1. crystalline W3HfC4 on amorphous Al2O3 with 7 O/nm² between them: ML-r2SCAN (remark: a learned potential made the glass; this method failed a lab check) effective work function 4.5 eV
2. crystalline NbNiC2 on amorphous HfO2: ML-r2SCAN (remark: a learned potential made the glass; this method failed a lab check) effective work function 4.5 eV